Machine-learning estimates, not calculations

Sc2O3 (Ia-3), W_i^+3, bixbyite | ML-r2SCAN | diffusion barrier 2.4 eV
germanium, K at a Ge site beside Bi on the Ge site | ML-HSE06 | binding energy (positive if they attract) (Bi_Ge(+1) + K_Ge(-2) → Bi_Ge–K_Ge(-1)) 0.94 eV
4H-SiC, first-neighbour pair formed by the F interstitial and Te on the Si sublattice | ML-HSE06 (remark: shallow levels aren't counted) | thermodynamic +1/-1 level above the valence band 2.65 eV
β-Ga2O3, extra O atom between lattice sites paired with Mo on the Ga sublattice at nearest-neighbour distance | surrogate HSE06 (remark: shallow levels aren't counted) | +3/+2 level, VBM-referenced 1.15 eV
wurtzite BeO (P63mc), Sc on Be's site next to Si on O's site | surrogate HSE06 (remark: shallow levels aren't counted) | ε(-1/-3) above the valence band maximum 8.89 eV
bulk 2H-WS2, Be atom occupying a W site paired with a Mo atom occupying a W site | ML-predicted HSE06 | binding energy for Be_W(0) + Mo_W(0) → Be_W–Mo_W(0) 0.03 eV
diamond, extra Mn atom between lattice sites with one As atom in place of a host C atom as its nearest neighbour | surrogate HSE06 (remark: shallow levels aren't counted) | 0/-1 thermodynamic level (from VBM) 5.23 eV
rutile SnO2, Al in place of one Sn atom paired with a Be_Sn substitution | estimated HSE06 (remark: shallow levels aren't counted) | thermodynamic +1/0 level above the valence band 0.55 eV